Compound & Theory & Remark & Ideal work of separation (W$_{sep}$) [J/m²] \\
\hline
tetragonal ZnSiAs$_2$(100)/anti-K2NiF4-type Ca$_4$P$_2$O(001) interface & ML-r2SCAN+rVV10 & this method failed a lab check & 0.75 \\
cubic KCl(100)/β-BaO$_2$H$_2$(001) interface & ML-r2SCAN+rVV10 & this method failed a lab check & 0.43 \\
Pn-3m SiC2N4(100) on F-43m InSb(110) & ML-r2SCAN+rVV10 & this method failed a lab check & 0.83 \\
I4/mmm Ba4Sb2O(001) on Fm-3m LiH(100) & ML-r2SCAN+rVV10 & this method failed a lab check & 0.38 \\
hexagonal CuI(11-20)/cubic Cu$_3$TaS$_4$(110) interface, fit 2 & ML-r2SCAN+rVV10 & this method failed a lab check & 0.58 \\
P-4m2 AlInAs2(001) [zincblende (100)] on P-4m2 AlInP2(112) [zincblende (110)] & ML-r2SCAN+rVV10 & this method failed a lab check & 0.89 \\
hexagonal Be(0001)/trigonal AlPO$_4$(0001) interface & ML-r2SCAN+rVV10 & this method failed a lab check & 1.13 \\
P4/mcc TaTe4(100) on I4/mmm Bi2O2Te(103) & ML-r2SCAN+rVV10 & this method failed a lab check & 0.40 \\
C49 ZrSi$_2$(021)/B3 BeTe(110) interface & ML-r2SCAN+rVV10 & this method failed a lab check & 0.66 \\
Pm-3m LiTl(100) on R-3m RbNdS2(10-14) & ML-r2SCAN+rVV10 & this method failed a lab check & 0.64 \\
P4/mmm Ba2Nb5O9(001) on Fm-3m Co(110) & ML-r2SCAN+rVV10 & this method failed a lab check & 2.00 \\
α-Ti$_2$Se(100)/orthorhombic MgSiN$_2$(010) interface & ML-r2SCAN+rVV10 & this method failed a lab check & 2.23 \\
hexagonal Co(0001)/hexagonal LiO(11-20) interface & ML-r2SCAN+rVV10 & this method failed a lab check & 3.59 \\
hexagonal CaAgAs(10-10)/defect chalcopyrite ZnIn$_2$Te$_4$(001) interface, fit 2 & ML-r2SCAN+rVV10 & this method failed a lab check & 1.21 \\
Fm-3m Au(111) on R-3 Y6WO12(01-12) & ML-r2SCAN+rVV10 & this method failed a lab check & 0.91 \\
cubic SrSe(100)/cubic Si(100) interface, fit 3 & ML-r2SCAN+rVV10 & this method failed a lab check & 0.72 \\
P42/nmc HfO2(101) on P-3m1 ZrSe2(0001) & ML-r2SCAN+rVV10 & this method failed a lab check & 0.42 \\
β-SiB$_3$(110)/tetragonal BaHfN$_2$(001) interface & ML-r2SCAN+rVV10 & this method failed a lab check & 1.87 \\
rhombohedral InBO$_3$(10-11)/rhombohedral Al$_2$O$_3$(01-12) interface, fit 2 & ML-r2SCAN+rVV10 & this method failed a lab check & 1.41 \\
P-3m1 Ta2C(01-11) on I41/amd HfSiO4(100) & ML-r2SCAN+rVV10 & this method failed a lab check & 1.49 \\
Pnma Cr3C2(100) on Fd-3m Ge(100) & ML-r2SCAN+rVV10 & this method failed a lab check & 3.07 \\
tetragonal AlGaAs$_2$(100) [zincblende (110)]/rhombohedral Al$_2$O$_3$(0001) interface & ML-r2SCAN+rVV10 & this method failed a lab check & 0.96 \\
trigonal MgO$_2$H$_2$(0001)/orthorhombic Na$_2$PtO$_2$(001) interface & ML-r2SCAN+rVV10 & this method failed a lab check & 0.77 \\
tetragonal MnGa(001)/cubic BaSnO$_3$(100) interface & ML-r2SCAN+rVV10 & this method failed a lab check & 2.58 \\